monoclinic Al<sub>2</sub>AgLiS<sub>4</sub> [Pc], neutral sulfur vacancy defect, at the S-rich extreme; ML-DFT (r2SCAN); formation energy 3.32 eV
orthorhombic InTiLa [Pnma], neutral indium vacancy defect, at the In-rich extreme; ML-DFT (r2SCAN); formation energy 2.61 eV
cubic Rh<sub>2</sub>Zr<sub>2</sub>O<sub>7</sub> [Fd-3m], (100) face; ML-DFT (r2SCAN); surface energy 2.17 J/m2
orthorhombic Ga<sub>3</sub>CuP<sub>2</sub>Se<sub>2</sub> [Fmm2]; ML-r²SCAN+rVV10; predicted band gap 0.77 eV
trigonal La<sub>2</sub>O<sub>3</sub> [P-3m1], substitutional europium on the lanthanum site, at the allowed chemical potentials that minimize its formation energy; ML-r²SCAN with HSE06 band edges (remark: further charges may be stable); formation energy with Fermi level in mid gap 0.25 eV
cubic ThLa<sub>3</sub>H<sub>8</sub> [Pm-3m]; ML-DFT (PBEsol); phonon-limited resistivity at 300 K 23.7 μΩ cm
CrCu2Si2NiPd6 [P1]; ML-DFT (r2SCAN); shear modulus 53 GPa
rhombohedral AlMg<sub>3</sub>Ca<sub>2</sub> [R-3m]; ML-DFT (r2SCAN); plasma frequency 4.99 eV